| crystal | symmetry | theory | remark | result |
|---|---|---|---|---|
| Sb(0001) on ZnAl2O4(001) (spinel structure) | - | ML-r2SCAN+rVV10 with HSE06 band edges | - | electron barrier 3.0 eV |
| Sr₄Ca₁₁ZnO₁₆(113̄) slab | C2/m | ML-r2SCAN+rVV10 | - | ionization potential 4.1 eV |
| Ni14IrPt4Rh | P-3m1 | ML-r2SCAN | - | bulk modulus 229 GPa |
| amorphous Si₀.₅₇Mg₀.₃₅Y₀.₀₈O₁.₆₁ | - | ML-r2SCAN | a learned potential made the glass | static dielectric constant 7.0 |